Estimated by a model fitted to DFT

Crystal; Space group; System; Theory; Migration barrier [eV]
hexagonal BN; -; Cl–vacancy pair moving on the N sublattice, -1 charge state; ML-r²SCAN; 5.78
WSe2; P63/mmc; P migration by the interstitial mechanism, bulk 2H, charge +1; ML-estimated r²SCAN; 1.09
ordered zinc-blende SiGe; -; interstitial Y (Y_i) diffusion, +3 charge state; estimated r²SCAN; 1.56
3C-SiC; -; interstitial Co (Co_i) diffusion, neutral; surrogate r²SCAN; 1.92
HfO2; Pca21; Te migration by the vacancy mechanism, polar orthorhombic, on O's site, paired with a vacancy of O, charge +2; ML-r²SCAN; 2.47
zinc-blende ZnTe; -; interstitial As (As_i) diffusion, -1 charge state; surrogate r²SCAN; 0.57
wurtzite AlN; -; interstitial S (S_i) diffusion, +2 charge state; ML-HSE06; 1.72
fcc Au; -; interstitial He (He_i) diffusion; estimated r²SCAN; 0.21